Estimates for ideal, clean interfaces

With estimated r²SCAN+rVV10, we obtain for P63/mcm Hf5Si3(10-10)/Im-3m W(110) a W_sep of 5.5 J/m^2.